# Properties predicted by machine learning for known or invented materials (not simulated directly)

Calculations on vacancy-mediated cobalt self-diffusion in TaCoIrZn (space group F-43m, no. 216) (path: the easiest) with ML-r2SCAN on a learned potential's paths yield an activation energy for migration of 1.90 eV.
Calculations on vacancy-mediated lanthanum self-diffusion in Li2La6H2S11 (space group P-42m, no. 111) (ion charge: 3, path: the easiest) with ML-HSE06 on a learned potential's paths yield an activation energy for migration of 1.54 eV.
With ML-r2SCAN on a learned potential's paths, we obtain for vacancy-mediated boron self-diffusion in Ti2B7 (space group Pbam, no. 55) (path: the easiest) an activation energy for migration of 0.86 eV.
Calculations on Fr migration by the vacancy mechanism in FrCu3S2 (space group P-3m1) (charge: 2, path: the easiest) with ML-HSE06 on a learned potential's paths yield an activation energy for migration of 0.62 eV.